LuRh2(100) (Fd-3m) grown on TaO2(110) (P42/mnm), lattice match 2 by ML-r2SCAN+rVV10 (remark: this method failed a lab check) -> W_sep 2.65 J/m²
amorphous 33.6B2O3-30.3Sc2O3-36.1ZrO2 (mol%) by ML-r2SCAN+rVV10 (remark: a learned potential made the glass) -> ΔEf -3.29 eV/atom
NbTa2Tm3Sr6O18(010) surface (space group Imm2), from the bulk band edges by ML-HSE06 (remark: 4f levels left out) -> ionization potential (IP) 6.84 eV
GaTiPt2 (space group C2/m) by ML-r²SCAN -> shear modulus 65 GPa
ScPt3 on Si(111), with segregated Te by ML-r²SCAN -> interfacial energy γ 0.18 J/m²
amorphous Sb23Ge13S64 by ML-r2SCAN+D3 (remark: a learned potential made the glass) -> predicted band gap excluding tail states 2.14 eV
Hf3MgN4(001) surface (space group I4/mmm) by an ML model of the study of adsorption in HSE06 (starting from r2SCAN+rVV10's structures) -> E_ads(S) from HSE06 -1.36 eV
Ca6AgIn2 (space group P42/mnm), (320) surface by ML-r²SCAN -> γ_surf 0.65 J/m²
Y3Al7InAu21 (space group P2/m) by ML-r²SCAN -> free-carrier plasma frequency 4.34 eV
Rb2NdTe2S7 (space group P21/c) by ML-r2SCAN+rVV10 -> hole effective mass 1.43 mₑ
amorphous As49Al32Si14Zn5 oxide by ML-r2SCAN+rVV10 (remark: a learned potential made the glass) -> volumetric mass density 3.51 g/cm^3
Ba4Y2Hf3SO6 (space group Cmmm), S migration by the vacancy mechanism, path: the easiest by ML-r2SCAN on a learned potential's paths -> migration energy 2.57 eV
Ni3LiO4 (space group I41), neutral V(O), O-rich by ML-r²SCAN -> defect formation energy 2.72 eV
Al2Pt2MgSr (space group P-3m1) by ML-r²SCAN -> free-carrier plasma frequency 5.64 eV
In0.5625Al0.4375As0.6875P0.3125/In0.4375Al0.5625As interface on GaSb(001) by ML-HSE06 + SOC (remark: this method failed a lab check) -> conduction band offset (In0.4375Al0.5625As relative to In0.5625Al0.4375As0.6875P0.3125) 0.03 eV
RhInRb2O4 (space group P-3m1) by ML-r²SCAN -> shear modulus 55 GPa
InAs0.6875P0.3125/InP on AlSb(110) by ML-HSE06 + SOC (remark: this method failed a lab check) -> valence band offset (InAs0.6875P0.3125 relative to InP) 0.18 eV
ordered Zn0.4Cd0.6GeN2(111) surface (space group Amm2), from the bulk band edges by ML-HSE06 -> ionization potential (IP) 5.89 eV
a-HfSiO4 with a W3C overlayer by ML-r²SCAN (remark: a learned potential made the glass) -> unrelaxed Wad 1.39 J/m²
TiSb2O5(110) surface (space group C2/c) by ML-r2SCAN+rVV10 -> γ_surf 0.36 J/m²
VTaI6 (space group Pm) by ML-r²SCAN -> B0 10.0 GPa
Sn12YNa10 (space group I-43m) by ML-r2SCAN+rVV10 -> B0 26.2 GPa
a-Sr0.6Hf0.4O1.4/GaN heterojunction by ML-r2SCAN with hybrid band edges (remark: a learned potential made the glass; this method failed a lab check) -> electron injection barrier 1.70 eV
TiSn3O8 (space group Pmm2), O(i) by ML-r2SCAN with HSE06 band edges (remark: further charges may be stable) -> donor level (1+/0) above Ev 0.98 eV